Q: What does ML-r²SCAN+rVV10 give for non-crystalline nickel-carbon-nitrogen-hydrogen (40 at.% Ni, 18 at.% C, 24 at.% N and 18 at.% H, density 1.753 g/cm³) (remark: a learned potential made the glass)?
A: The Young modulus is 79 GPa.

Q: What does ML-r²SCAN+rVV10 with HSE06 band edges give for F on S's site in MoSeS in R3m (remark: further charges may be stable)?
A: The (-/0) thermodynamic transition level above the valence band edge is 1.26 eV.

Task: estimate the ML model of the study of adsorption in HSE06 (starting from r²SCAN's structures) result for the Hf2N2Y(0001) surface in R-3m.
Answer: HSE06 adsorption energy of N -2.45 eV

Q: What does ML-HSE06 give for amorphous As46S46Se8 (remark: a learned potential made the glass)?
A: The predicted E_g (without band tails) is 2.46 eV.